Surrogate-model predictions

[ML-predicted r2SCAN+rVV10] Ti(10-10) [P63/mmc]/FeAl3Si2(110) [Pbcn] junction: work of separation = 3.97 J/m²
[ML-predicted r2SCAN+rVV10] Cmcm ZrSi2(010) on P4/mbm RbAlF4(001) (remark: this method failed a lab check: work of separation): work of separation = 0.25 J/m²
[ML-predicted r2SCAN+rVV10] Cmcm TiSi2(001) on I4/mmm VNi3(101): work of separation = 4.6 J/m²
[ML-predicted r2SCAN+rVV10] interface between CoAl(110) and rock salt-structured TaN(001) (remark: this method has passed no lab check, and failed one on pairs that react): work of separation = 3.14 J/m²
[ML-predicted r2SCAN+rVV10] Fm-3m Ir2P(100) on I-42d CuBSe2(101) (remark: this method failed a lab check: work of separation): work of separation = 2.16 J/m²
[ML-predicted r2SCAN+rVV10] CdCl2(0001) [R-3m]/RbErO2(10-14) [R-3m] junction: work of separation = 0.35 J/m²
[ML-predicted r2SCAN+rVV10] TiTe2(0001) [P-3m1]/SrMg(111) [Pm-3m] junction: work of separation = 1.38 J/m²
[ML-predicted r2SCAN+rVV10] YbHg(100) [Pm-3m]/BaGeO3(001) [P212121] junction (remark: this method failed a lab check: work of separation): work of separation = 0.98 J/m²
[ML-predicted r2SCAN+rVV10] AgIn5Se8(001) [P-42m]/Ge(100) [Fd-3m] junction: work of separation = 0.49 J/m²
[ML-predicted r2SCAN+rVV10] Pb(100) [Fm-3m]/NaF(100) [Fm-3m] junction (remark: this method failed a lab check: work of separation): work of separation = 0.24 J/m²
[ML-predicted r2SCAN+rVV10] Cu(100) [Fm-3m]/HgCdTe2(001) [P-4m2] [zincblende (100)] junction (remark: this method failed a lab check: work of separation): work of separation = 1.18 J/m²
[ML-predicted r2SCAN+rVV10] Na(110) on RuO2(101) (rutile structure) (remark: this method has passed no lab check, and failed one on pairs that react): work of separation = 1.94 J/m²
[ML-predicted r2SCAN+rVV10] Im-3m Ir3Ge7(100) on P-6m2 TaN(10-10): work of separation = 1.8 J/m²
[ML-predicted r2SCAN+rVV10] PtSi(101) [Pnma]/Mg(10-10) [P63/mmc] junction: work of separation = 2.44 J/m²
[ML-predicted r2SCAN+rVV10] Cmcm YGe3(010) on Fd-3m ZrMo2(111): work of separation = 4.41 J/m²
[ML-predicted r2SCAN+rVV10] RhTe(10-10) [P63/mmc]/TiAl3(112) [I4/mmm] junction: work of separation = 1.81 J/m²